According to ML-r2SCAN, monoclinic Pb2YHfO6 (No. 14) has a transverse sound speed of 2.55 km/s. According to ML-r2SCAN, Ru<sub>3</sub>Nb<sub>2</sub>La (No. 191) has a transverse sound speed of 2.21 km/s. According to ML-r2SCAN, Ti<sub>2</sub>Hf<sub>2</sub>N<sub>3</sub> (No. 12) has a transverse sound speed of 3.76 km/s. According to ML-r2SCAN, ZnY<sub>2</sub>Ge (No. 123) has a transverse sound speed of 2.65 km/s.